Learned estimates of DFT results for real and hypothetical materials (not simulated directly)

ML-r²SCAN predicts that Mo1 Si3 (space group I4/mmm) has a resistivity at 300 K of 20.6 μΩ cm.

ML-r²SCAN predicts that N4 Y3 Zr2 (space group P-3m1) has a resistivity at 300 K of 40.6 μΩ cm.

ML-r²SCAN gives Ba2 Ca14 Pd1 Pt7 (space group P63mc) a resistivity at 300 K of 57 μΩ cm.

ML-r²SCAN predicts that C1 S3 Y5 (space group Pmmn) has a resistivity at 300 K of 72 μΩ cm.